# Approximate values from a learned model for real and hypothetical materials (not first-principles results)

Formula & Space group & System & Theory & Remark & Result \\
\hline
Sb2BiBS4 & I-4 & - & ML-DFT-r2SCAN & - & bulk modulus 28.6 GPa \\
film of LiI(100) on WS$_{2}$(0001) & - & - & ML-r²SCAN+rVV10 & this method failed a lab check & work of separation 0.25 J/m² \\
two-layer FeCl$_{2}$F$_{12}$ slab & - & - & ML-r²SCAN+rVV10 & this method failed a lab check & work of separation 0.236 J/m² \\
MgCN$_{2}$ & R$\bar{3}$m & O substituting for N (O$_{N}$) & ML-r²SCAN with HSE06 band edges & further charges may be stable & transition level above valence band (+1/0) 3.02 eV \\
Na$_{4}$InRh$_{3}$O$_{8}$ & R$\bar{3}$m & - & ML-DFT-r2SCAN & - & electron effective mass 0.97 m_e \\
Cr$_{6}$TeMoS$_{6}$O$_{6}$ & P$\bar{3}$m1 & - & ML-DFT-r2SCAN & - & formation energy -1.48 eV/atom \\
KHoCoSe$_{3}$ & P4/n & - & ML-r²SCAN+rVV10 & - & shear modulus 19.6 GPa \\
Mn13Ir36Ru3Au10 & R3 & - & ML-DFT-r2SCAN & - & plasma frequency 2.52 eV \\
FrEuAsS$_{3}$ & P2$_{1}$/c & calculated at 300 K & ML-r²SCAN+rVV10 & - & isotopically pure lattice thermal conductivity 0.55 W/(m K) \\
Au3Mn on amorphous Al2O3 & - & - & ML-DFT-r2SCAN & a learned potential made the glass; this method failed a lab check & effective work function 4.80 eV \\
Im-3m W(100) on R-3m SnSb2Te4(0001) & - & - & ML-r²SCAN+rVV10 with HSE06 band edges & this method failed a lab check & electron barrier -0.03 eV \\
film of AcH$_{2}$(110) on CsO(011) & - & - & ML-r²SCAN+rVV10 & this method failed a lab check & work of separation 0.54 J/m² \\
Tm2S3 & Pnma & - & ML-r²SCAN+rVV10 & - & shear modulus 48.5 GPa \\
Zr$_{7}$Ti$_{3}$Cu$_{10}$BiN & C2/m & - & ML-DFT-r2SCAN & - & bulk modulus 136 GPa \\
Sr$_{2}$SbCl & I4$_{1}$/amd & - & ML-DFT-r2SCAN & - & electronic permittivity 5.86 \\
amorphous Hf67Ti33 oxynitride with 22% N & - & - & ML-r²SCAN+rVV10 & a learned potential made the glass & Young's modulus 154 GPa \\
ZnPtF$_{6}$(01$\bar{1}$2)/rhombohedral Al$_{2}$O$_{3}$(11$\bar{2}$3), lattice match 2 & - & - & ML-r²SCAN+rVV10 with HSE06 band edges & - & valence offset (film less substrate) -1.02 eV \\
Cs$_{4}$Rb$_{4}$Si$_{3}$GeSe$_{8}$S$_{4}$ & Cm & - & ML-r²SCAN+rVV10 & - & electron effective mass 1.36 m_e \\
Gd$_{2}$Ta$_{6}$In$_{2}$O$_{11}$ & Pmm2 & - & ML-DFT-r2SCAN & - & formation energy -2.57 eV/atom \\
BaHfF$_{6}$ & Immm & - & ML-DFT-r2SCAN & - & static dielectric constant 10.7 \\
ordered Hg$_{0.5}$Zn$_{0.5}$S & I$\bar{4}$2d & - & ML-HSE06 with spin-orbit coupling where it matters, over all directions & - & electron effective mass 0.141 m_e \\
Si0.5Ge0.5/Si0.75Ge0.25 on Si0.03125Ge0.96875(001) & - & - & ML-HSE06 + SOC & this method failed a lab check & hole barrier from the first layer into the second 0.12 eV \\
HfGe$_{3}$O$_{8}$ & P2/m & (20$\bar{1}$) surface & ML-DFT-r2SCAN & - & ionization potential 8.09 eV \\
Nb$_{3}$Al$_{2}$C(100) on LiI(100) & - & - & ML-r²SCAN+rVV10 with HSE06 band edges & this method failed a lab check & electron barrier 2.19 eV \\
a-GeAs & - & - & ML-r²SCAN+rVV10 & a learned potential made the glass & formation energy 0.07 eV/atom \\
film of Sb(0001) on Ag$_{3}$PS$_{4}$(010) & - & - & ML-r²SCAN+rVV10 & this method failed a lab check & work of separation 0.37 J/m² \\
Mg12Bi3As12Ru8Rh & F-43m & - & ML-DFT-r2SCAN & - & plasma frequency 2.28 eV \\
amorphous hafnium aluminum scandium oxide (Hf$_{0.64}$Al$_{0.19}$Sc$_{0.17}$O$_{1.82}$) & - & - & ML-DFT-r2SCAN & a learned potential made the glass & static dielectric constant 17.6 \\
PuPd$_{2}$I$_{4}$Br$_{6}$Cl$_{2}$ & P1 & - & ML-r²SCAN+rVV10 & - & hole mass 2.33 m_e \\
Mg3TiV8C8 & R-3m & - & ML-r²SCAN, from the Fermi surface & - & mean plasma frequency 2.41 eV \\
Ac4GeS3 & I4/mmm & (001) surface & ML-DFT-PBEsol & - & work function 2.21 eV \\
Co$_{6}$AsCuB$_{4}$ & Pm & (101) surface & ML-DFT-r2SCAN & - & surface energy 1.96 J/m2 \\